Estimates for ideal, clean interfaces

P63/mmc GaS(0001) on F-43m InAs(110) by ML-r2SCAN+rVV10 -> ideal work of separation 0.21 J/m2
Fm-3m PtIn2(110) on Immm CsS(011) by ML-r2SCAN+rVV10 (remark: this method failed a lab check: work of separation) -> ideal work of separation 0.41 J/m2
rhombohedral Bi$_{2}$Te$_{2}$Se (0001) covered by cubic NaCl (100) by ML-r2SCAN+rVV10 -> ideal work of separation 0.23 J/m2
interface between Cd (0001) and Ca-terminated CaSnO$_{3}$ (010) by ML-r2SCAN+rVV10 (remark: this method failed a lab check: a work of adhesion's change between two substrates) -> ideal work of separation 0.72 J/m2
orthorhombic SrHfO$_{3}$ (010) covered by hexagonal Zr$_{5}$Ge$_{3}$ (10$\bar{1}$0) by ML-r2SCAN+rVV10 (remark: this method failed a lab check: work of separation) -> ideal work of separation 1.87 J/m2
Pm-3m CoGa(111) on Pn-3m Cu2O(111) by ML-r2SCAN+rVV10 (remark: this method failed a lab check: work of separation) -> ideal work of separation 2.46 J/m2
η′-Cu$_{6}$Sn$_{5}$ (100) covered by fcc Rh (111) by ML-r2SCAN+rVV10 -> ideal work of separation 3.36 J/m2
cubic Fe$_{4}$N (110) covered by cubic VH$_{2}$ (111) by ML-r2SCAN+rVV10 -> ideal work of separation 3.09 J/m2